Learned estimates of DFT results for possibly hypothetical materials (not simulated directly)

orthorhombic ScPd₁₀Zn₂ (Fmmm, #69) / ML-r2SCAN / Fermi-level density of states: 0.62 per eV per atom